A fitted model's guesses for possibly hypothetical materials (not first-principles results)

formula	symmetry	method	result
strontium zinc oxide SrZn3O4	Pm-3m	ML-HSE06, on the structure from r2SCAN+U	electronic permittivity 4.31
barium oxide Ba3O4	P2_1/c	ML-r2SCAN and r2SCAN+rVV10	electronic permittivity 3.84
barium indium tungsten oxide Ba3In2WO9	Immm	ML-r²SCAN	electronic permittivity 4.44
CdTm2Li6Sb2S12	P-1	ML-r²SCAN	electronic permittivity by r2SCAN 5.81
cesium barium chloride Cs2BaCl4	I-42d	ML-HSE06	electronic permittivity 2.71
iron zirconium fluoride FeZrF7	C2/m	ML-HSE06, on the structure from r2SCAN+U	electronic permittivity 2.44
MgAlTi(PO4)3	R3c	ML-HSE06	electronic permittivity 2.90
Ba3InB3O9	R-3	ML-r²SCAN	electronic permittivity 3.25